Estimates, from a fitted model

ML-estimated fundamental gap [electron-volts]:
Cs3Al3Sn4Se9S2: 2.21
Rb3Te2Br3O15: 3.66
Ba2Pd3O8: 1.41
K6.86Na0.14TaAs4: 1.22
HfTi2Se6: 0.18
K2Pb2.88Ba0.12C3O9F2: 4.36
Ga2CO: 2.33
Ru0.92Ir0.08O: 0.25
Gd0.95La0.05Cd4B3O10: 3.81
K3Sm0.96Nd0.04As2S8: 2.24
Ce2S5: 1.87
KRb2Zn4S13Ga5: 3.43
Pr4TiZnO9: 3.60
Mn2FeIO3: 2.15
P-42m AgFe5Se8: 0.21
Tb4TiCo3Te7O13: 1.35
SnPb0.4Eu0.6S3: 1.34
Ba0.9Se0.1Nd2ZnS5: 2.50
Pr0.03Ca0.97MnO3: 1.47
K2HfBr6: 3.90
AgSn0.08BiPb0.92Se3: 0.36
CeInS3: 1.23
Ba2CuW2O9: 2.58
Ca3Bi2SO9: 3.48
Te8H4FCuP2O: 1.03
RbNd0.85Eu0.15Mo2O8: 3.27
Lu2NiO4: 3.27
Si0.8Hf0.2O2: 7.29
P21/c Cs6Cl4O2: 2.70
Li2Si2GeSe6: 2.36
F-43m Cd1.8CuInMn0.2Se4: 1.31
InAg1.75Sb5.5775Bi0.1725Se11: 0.90